Surrogate-model predictions

## cuprite Cu2O, Ga_Cu substitutional defect paired with the O monovacancy at nearest-neighbour distance
estimated HSE06 results
reaction energy gain for Ga_Cu(+1) + v_O(0) → Ga_Cu–v_O(+1): 0.13 eV

## zinc-blende GaP, Be_Ga substitution next to a hydrogen interstitial
ML-HSE06 results
binding energy of the neutral pair: 2.65 eV

## bulk 2H-WS2, nearest-neighbor pair of a Cr atom at an interstitial site and C at a S site
ML-estimated HSE06 results
binding energy (Fermi level at the valence band's top): 1.35 eV

## silicon, Au on Si's site next to Zn on Si's site
ML-HSE06 results
remark: shallow levels aren't counted
ε(+1/0) above the valence band maximum: 0.14 eV

## Hf0.5Zr0.5O2 in hafnia's polar orthorhombic form, with Hf and Zr in alternate (001) planes, W_Hf substitutional defect paired with the Cu_i defect at nearest-neighbour distance
ML-HSE06 results
remark: shallow levels aren't counted
E(-2/-3) − E_VBM: 5.02 eV

## orthorhombic Si2N2O, nearest-neighbour pair of Na at a site normally held by Si and Se substituting for N
ML-estimated HSE06 results
binding energy with the Fermi level at the valence band's top: 1.01 eV

## β-Ga2O3, P on Ga's site next to Ti on Ga's site
ML-HSE06 results
remark: shallow levels aren't counted
transition level above valence band (+3/+2): 2.91 eV

## bulk 2H-WSe2, mobile interstitial Be in the +2 charge state
surrogate HSE06 results
long-range migration barrier: 0.86 eV

## CdTe, Sn_Cd-V_Cd pair, q = 0, zinc-blende
ML-r2SCAN results
migration barrier: 1.44 eV

## hafnon, HfSiO4, substitutional Re on the Hf site in the first coordination shell of Sn on the Hf sublattice
surrogate HSE06 results
binding energy with the Fermi level at mid-gap: -0.03 eV

## wurtzite GaN, Hf on the Ga sublattice immediately neighbouring a single Ga vacancy
ML-predicted HSE06 results
remark: shallow levels aren't counted
distance of the -1/-2 level below the conduction band: 1.37 eV

## rhombohedral YOF, vacancy-mediated B_Y (V_Y partner) carrying total charge -3
ML-predicted HSE06 results
hopping barrier for long-range diffusion: 2.54 eV

## monoclinic HfO2, Re_Hf substitutional defect and a single Lu atom replacing Hf on neighbouring sites
ML-estimated HSE06 results
energy gain upon Lu_Hf(-1) + Re_Hf(-1) → Lu_Hf–Re_Hf(-2): -0.13 eV

## Mo (space group Im-3m), vacancy-mediated Cd_Mo (V_Mo partner), bcc
surrogate r2SCAN results
migration barrier: 1.59 eV

## quartz-type GeO2, Ni on Ge's site next to a vacancy of O
ML-predicted HSE06 results
remark: shallow levels aren't counted
thermodynamic charge transition level (+1/0) from the valence band: 1.95 eV

## zinc-blende GaAs, W_Ga-Ni_i pair
ML-HSE06 results
remark: shallow levels aren't counted
distance of the +1/0 level below the conduction band: 0.43 eV

## tetragonal SrTiO3 (space group I4/mcm), nearest-neighbor pair of a V_Sr vacancy and zinc replacing a strontium atom
ML-estimated HSE06 results
binding energy of the neutral pair: 0.25 eV

## ZnTe (space group F-43m), mobile interstitial Al in the +3 charge state, zinc-blende
estimated r2SCAN results
energy barrier for diffusion (excluding formation): 0.91 eV

## monoclinic ZrO2 (space group P21/c), Na interstitial in the first coordination shell of B substituting for Zr
surrogate HSE06 results
remark: shallow levels aren't counted
ε(+1/0) − E_V: 0.86 eV

## 4H-SiC, Be_Si-La_C complex
ML-HSE06 results
stabilization energy of the pair in Be_Si(-1) + La_C(+3) → Be_Si–La_C(+2): 3.94 eV

## 2H-AlN, one Sr atom in place of a host Al atom in the first coordination shell of a single Al interstitial
estimated HSE06 results
binding energy (positive if they attract) (Sr_Al(-1) + Al_i(+3) → Sr_Al–Al_i(+2)): 2.92 eV

## alpha-Al2O3 (space group R-3c), Ge on the Al sublattice in the first coordination shell of interstitial C
ML-HSE06 results
remark: shallow levels aren't counted
thermodynamic +3/+2 level above the valence band: 1.98 eV

## tetragonal SnO, Cu on Sn's site next to Ga on Sn's site
ML-HSE06 results
E_B (neutral): 0.42 eV

## diamond, complex of Zn replacing a C atom and a C interstitial
estimated HSE06 results
complex binding energy, Zn_C(+1) + C_i(+1) → Zn_C–C_i(+2): 6.52 eV

## diamond-cubic Ge, As at a Ge site paired with a Cl interstitial
ML-estimated HSE06 results
remark: shallow levels aren't counted
position of the +1/0 level above the VBM: 0.33 eV

## β-Si3N4, P_N-Si_N complex
surrogate HSE06 results
remark: shallow levels aren't counted
transition level below conduction band (+2/+1): 5.1 eV

## In0.5Ga0.5As, with In and Ga in alternate (001) planes (the real alloy is mostly random), first-neighbour pair formed by the Sn_Ga substitutional defect and the Re_Ga substitutional defect
ML-predicted HSE06 results
remark: shallow levels aren't counted
location of ε(+2/+1) above the valence band edge: 0.18 eV

## α-quartz SiO2, nearest-neighbor pair of an extra, interstitial Na atom and Zn substituting for Si
surrogate HSE06 results
binding energy evaluated at mid-gap: 2.64 eV

## InGaZnO4 (space group P2/m), Fe replacing a Ga atom next to Sr replacing an In atom, an ordered alloy
estimated HSE06 results
remark: shallow levels aren't counted
distance of the 0/-1 level below the conduction band: 2.16 eV

## MoS2 (space group P63/mmc), migration of interstitial W, bulk 2H, charge 0
ML-predicted r2SCAN results
migration barrier: 1.44 eV

## InP (space group F-43m), vacancy-mediated W diffusion, zinc-blende, on In's site, paired with a vacancy of In, charge 0
ML-predicted r2SCAN results
migration energy: 2.18 eV

## bixbyite In2O3 (space group Ia-3), Lu on the In sublattice immediately neighbouring Ga on the In sublattice
estimated HSE06 results
binding energy with pair and constituents neutral: 0.02 eV